Estimated by a model fitted to DFT

1. I4/m Ti5Se4(110) on P4/mbm Mo3B2(100): estimated r2SCAN+rVV10 work of separation 2.25 J/m2
2. film of Nb(110) [Im3̄m] on Al₂TiO₅(010) [Cmcm]: estimated r2SCAN+rVV10 (remark: this method failed a lab check: work of separation) work of separation 2 J/m2
3. Fm-3m ThP(100) on I4/m Zr5Te4(110): estimated r2SCAN+rVV10 work of separation 1.09 J/m2
4. film of Cu(100) [Fm3̄m] on LaCuOSe(102) [P4/nmm]: estimated r2SCAN+rVV10 (remark: this method failed a lab check: work of separation) work of separation 1.25 J/m2
5. film of NiSi₂(110) [Fm3̄m] on Ti₂GaC(0001) [P6₃/mmc]: estimated r2SCAN+rVV10 work of separation 4.38 J/m2
6. film of Y₂C(0001) [R3̄m] on W(110) [Im3̄m]: estimated r2SCAN+rVV10 work of separation 3.21 J/m2
7. Ir(001) on W2B(101) (CuAl2 structure): estimated r2SCAN+rVV10 (remark: this method has passed no lab check, and failed one on pairs that react) work of separation 6.38 J/m2
8. film of Al₂TiO₅(010) [Cmcm] on BeS(110) [F4̄3m]: estimated r2SCAN+rVV10 work of separation 0.74 J/m2